Formula; Symmetry; Case; Functional; Result
Gd3HfVO9; P-1; (010) slab, from the bulk band edges; ML-r2SCAN; IP 6.56 eV
SrGeTe2; R-3m; -; ML-r2SCAN; electronic contribution to the dielectric constant 11.1